Machine-learning estimates, not calculations

Task: estimate the ML-predicted r2SCAN result for In on the Hf site paired with a Hf vacancy in charge state -5 in HfO2 (polar orthorhombic).
Answer: activation energy for migration 2.43 eV

Task: estimate the surrogate HSE06 result for the Si vacancy paired with interstitial Cu in 4H-SiC (P63mc) (remark: shallow levels aren't counted).
Answer: -1/-2 thermodynamic level (from VBM) 2.15 eV